{"compound": "Sc4MnPt5", "space_group": "P4/mmm", "method": "ML-r2SCAN meta-GGA", "colour CIELAB (L*)": 78}